Estimated by a model fitted to DFT

the Pd4S(100) (P-421c)/NiWO4(120) (P2/c) interface was studied in estimated r²SCAN+rVV10 (remark: this method failed a lab check: work of separation), where its W_sep equals 1.31 J m⁻².